{"compound": "rhombohedral PbFe3(SbO4)(SeO4)(OH)6", "space_group": "R3m, rhombohedral", "method": "ML-r²SCAN+U", "shear modulus of elasticity [GPa]": 41.7}